ML estimates for known or invented materials (not simulated directly).

We ran ML-r2SCAN+rVV10 on Ba2LaScTe5 in Cmc21 and found that its hole DOS effective mass is 0.88 mₑ.
When ZnY6Si3B6O24F2 in P3m1 is calculated with ML-DFT-r2SCAN, the energy harvesting figure of merit in the optimum orientation is 1.36 GPa.
We ran ML-DFT-r2SCAN on Y2Ni2Fe in C2/c and found that its imaginary dielectric function ε2 (interband only) at 1 eV is 38.6.
When Ca9H13FO2S in P21 is calculated with ML-r2SCAN+rVV10 shifted to the HSE06 gap, the refractive index at a wavelength of 589 nm is 1.93.
When K8CaHgF12 in F222 is calculated with ML-DFT-r2SCAN, the universal anisotropic index is 0.150.
When KBiSe2 in C2/c is calculated with ML-DFT-r2SCAN, the Young's modulus E is 28.7 GPa.
We ran ML-DFT-r2SCAN on Mg3PdRu3Au4 in P4/nmm (remark: probably metallic, and in good metals electrons carry most of the heat) and found that its κL,min is 0.748 W m-1 K-1.
We ran ML-DFT-r2SCAN on Ti2SiAl in Cmcm and found that its product of resistivity and electron mean free path along the most favourable axis is 11.7 ×10⁻¹⁶ Ω m².
When Ca4Be2O7 in P-3m1 is calculated with ML-r2SCAN+U, the stiffness matrix element C44 is 48.4 GPa.
When Fe2NiPt3 in C2/m is calculated with ML-DFT-r2SCAN, the product of resistivity and electron mean free path along the most favourable axis is 9.0 ×10⁻¹⁶ Ω m².
When Ti2MoGe in I-4m2 is calculated with ML-DFT-r2SCAN, the imaginary dielectric function ε2 (interband only) at 2 eV is 27.5.
We ran ML-DFT-r2SCAN on BaCa2AgRh in P4/mmm and found that its smallest principal plasma frequency is 2.91 eV.
When Ba2ScGaS5 in Cmc2_1 is calculated with ML-DFT-r2SCAN, the valence-band Fröhlich constant is 2.58.
When Hf4RhPt5 in C2/m is calculated with ML-DFT-r2SCAN, the product of resistivity and electron mean free path along the most favourable axis is 16.2 ×10⁻¹⁶ Ω m².
We ran ML-DFT-r2SCAN on Gd2Mg3Ni3F18 in Cc and found that its largest on-site spin moment (sphere-integrated) is 6.84 μB.
When CoSb2S2O4Br12 in P-1 is calculated with ML-r2SCAN+U+rVV10, the vibrational free energy at 298 K is -35 meV/atom.